Estimates for ideal, clean interfaces

{"formula": "P4/nmm NdSF(001) grown on P2₁3 ZrOS(100)", "xc": "ML-r2SCAN+rVV10", "ideal work of separation (W_sep) [J/m2]": 1.49}
{"formula": "F-43m BeTe(111)A on Fm-3m Li2Te(111)", "xc": "ML-r2SCAN+rVV10", "ideal work of separation (W_sep) [J/m2]": 0.48}
{"formula": "Fm-3m TiN(100) on P63/mmc Hf2S(10-10)", "xc": "ML-r2SCAN+rVV10", "ideal work of separation (W_sep) [J/m2]": 0.95}
{"formula": "Pm3̄m CsAu(110) grown on Imma BaPbO₃(001)", "xc": "ML-r2SCAN+rVV10", "ideal work of separation (W_sep) [J/m2]": 0.94}
{"formula": "P63/mmc Os(10-11) on I23 Bi12SiO20(110)", "xc": "ML-r2SCAN+rVV10", "remark": "this method failed a lab check: work of separation", "ideal work of separation (W_sep) [J/m2]": 2}
{"formula": "I4/mmm Pt₂Si(100) grown on Pnma GeSe(100)", "xc": "ML-r2SCAN+rVV10", "remark": "this method failed a lab check: work of separation", "ideal work of separation (W_sep) [J/m2]": 1.15}
{"formula": "P6₃/mmc Ti(0001) grown on P3̄m1 La₂O₃(0001)", "xc": "ML-r2SCAN+rVV10", "remark": "this method failed a lab check: work of separation", "ideal work of separation (W_sep) [J/m2]": 2.17}
{"formula": "P-6m2 WN(10-10) on P-3m1 Ba5Ta4O15(0001)", "xc": "ML-r2SCAN+rVV10", "remark": "this method failed a lab check: work of separation", "ideal work of separation (W_sep) [J/m2]": 0.56}
{"formula": "P6₃/mcm Y₅Ge₃(101̄0) grown on Fddd TiSi₂(010)", "xc": "ML-r2SCAN+rVV10", "ideal work of separation (W_sep) [J/m2]": 2.39}
{"formula": "Ti(0001) on NbC(001) (rock salt structure)", "xc": "ML-r2SCAN+rVV10", "remark": "this method has passed no lab check, and failed one on pairs that react", "separation work [J/m2]": 4.06}
{"formula": "P2₁/c Co₂Al₉(001) grown on Cmcm CaPtO₃(011)", "xc": "ML-r2SCAN+rVV10", "remark": "this method failed a lab check: work of separation", "ideal work of separation (W_sep) [J/m2]": 3.41}
{"formula": "P6₄22 TaSi₂(101̄0) grown on I4/mmm TiGa₃(101)", "xc": "ML-r2SCAN+rVV10", "ideal work of separation (W_sep) [J/m2]": 3.08}
{"formula": "Fm3̄m ScS(100) grown on R3̄m Cs₂O(0001)", "xc": "ML-r2SCAN+rVV10", "remark": "this method failed a lab check: work of separation", "ideal work of separation (W_sep) [J/m2]": 0.3}
{"formula": "Fm3̄m Rh₂P(111) grown on F4̄3m GaSb(110)", "xc": "ML-r2SCAN+rVV10", "remark": "this method failed a lab check: work of separation", "ideal work of separation (W_sep) [J/m2]": 1.57}
{"formula": "Pnma GdAlO₃(001) grown on Pm3̄m Rb₃AuO(110)", "xc": "ML-r2SCAN+rVV10", "ideal work of separation (W_sep) [J/m2]": 0.56}
{"formula": "P4₂/mnm Ti₂N(110) grown on R3̄m KPrS₂(0001)", "xc": "ML-r2SCAN+rVV10", "remark": "this method failed a lab check: work of separation", "ideal work of separation (W_sep) [J/m2]": 0.85}
{"formula": "P3̄m1 Ta₂C(101̄0) grown on Pm3̄m TmIn₃(100)", "xc": "ML-r2SCAN+rVV10", "ideal work of separation (W_sep) [J/m2]": 3.65}
{"formula": "Pm-3m TmIn3(110) on P63/mmc LiO(11-20)", "xc": "ML-r2SCAN+rVV10", "remark": "this method failed a lab check: work of separation", "ideal work of separation (W_sep) [J/m2]": 3.23}
{"formula": "Pnma MoGe₂(001) grown on I4₁/a BaAu₂O₄(100)", "xc": "ML-r2SCAN+rVV10", "remark": "this method failed a lab check: work of separation", "ideal work of separation (W_sep) [J/m2]": 3.47}
{"formula": "P21/m TaSe3(10-2) on Pnma Co2Si(100)", "xc": "ML-r2SCAN+rVV10", "ideal work of separation (W_sep) [J/m2]": 2.44}
{"formula": "P6₃/mmc LiO(101̄2) grown on I4/mmm Ba₂PbO₄(001)", "xc": "ML-r2SCAN+rVV10", "ideal work of separation (W_sep) [J/m2]": 1.15}
{"formula": "Fm3̄m Ir(111) grown on R3̄ BaSnF₆(112̄0)", "xc": "ML-r2SCAN+rVV10", "remark": "this method failed a lab check: work of separation", "ideal work of separation (W_sep) [J/m2]": 0.45}
{"formula": "Fm3̄m CoSi₂(111) grown on C2/m Pt₃Si(111̄)", "xc": "ML-r2SCAN+rVV10", "ideal work of separation (W_sep) [J/m2]": 3.26}
{"formula": "I4/m Ba2CaWO6(101) on R3m InSe(0001)", "xc": "ML-r2SCAN+rVV10", "ideal work of separation (W_sep) [J/m2]": 0.38}